Neural-network predictions:

Task: estimate the ML-r²SCAN result for Zr$_2$Ba$_3$Pt$_2$ in Cmmm.
Answer: Poisson ratio 0.303

Task: estimate the ML-r²SCAN result for Mg$_{13}$Sn$_3$ in P3$_1$.
Answer: Poisson ratio 0.314